Q: What does ML-r²SCAN+SOC give for Ca$_3$BaSe$_4$ (I4/mcm)?
A: The valence-band spin-splitting coefficient α is 0.0000 eV Å.